Approximate values from a learned model for real and hypothetical materials (not calculations):

CuPtZrSi2 (I-4m2) by ML-r2SCAN meta-GGA => bulk resistivity × electron mean free path 19.4 ×10⁻¹⁶ Ω m²
CsLa9Al6Rh21 (Cmc21) by ML-r2SCAN meta-GGA => C44 29.0 GPa